ML-DFT-r2SCAN predicts that the (11-20) Al2GaN3 surface [P61] has an ionization potential of 5.84 eV. ML-DFT-r2SCAN gives MnSc2HfSe6 [R3] a hole mass of 1.34 m_e.